Estimated by a model fitted to DFT

film of P(010) on FeBO3(10-11) by ML-r2SCAN+rVV10 -> work of separation 0.37 J/m²
film of Tc(10-10) on MgAs4(100) by ML-r2SCAN+rVV10 (remark: this method failed a lab check: work of separation) -> work of separation 2.34 J/m²
film of Pb(111) on MnPt(110) by ML-r2SCAN+rVV10 -> work of separation 2.08 J/m²
film of rhombohedral InSe(0001) on NiCl2(0001) by ML-r2SCAN+rVV10 -> work of separation 0.22 J/m²
film of ZrN(100) on Rb2S3(110) by ML-r2SCAN+rVV10 (remark: this method failed a lab check: work of separation) -> work of separation 0.71 J/m²
film of FeCo(110) on RbTmS2(10-14) by ML-r2SCAN+rVV10 (remark: this method failed a lab check: work of separation) -> work of separation 1.66 J/m²
film of Ta2C(0001) on V3B2(110) by ML-r2SCAN+rVV10 -> work of separation 5.94 J/m²
YB6(111) with a Mo(110) overlayer by ML-r2SCAN+rVV10 (remark: this method has passed no lab check, and failed one on pairs that react) -> work of separation 3.63 J/m²
PdCoO2(01−11) with a Mo(110) overlayer by ML-r2SCAN+rVV10 (remark: this method has passed no lab check, and failed one on pairs that react) -> work of separation 3.75 J/m²
Fm-3m Pd(111) on R-3m CuInO2(11-20) by ML-r2SCAN+rVV10 (remark: this method failed a lab check: work of separation) -> work of separation 1.92 J/m²
film of Pb2OClF(010) on CrN(100) by ML-r2SCAN+rVV10 -> work of separation 0.71 J/m²
film of Cu(100) on Gd2BiO2(001) by ML-r2SCAN+rVV10 -> work of separation 2.41 J/m²
Pm-3m Cu3Au(111) on P4/mbm Nb3B2(111) by ML-r2SCAN+rVV10 -> work of separation 3.76 J/m²
film of TiCoSb(110) on KSmS2(10-14) by ML-r2SCAN+rVV10 -> work of separation 1.07 J/m²
film of ErAs(100) on Dy(10-10) by ML-r2SCAN+rVV10 -> work of separation 1.75 J/m²
Nb2O5(110) with a Pd(001) overlayer by ML-r2SCAN+rVV10 (remark: this method failed a lab check: a work of adhesion's change between two substrates) -> work of separation 1.17 J/m²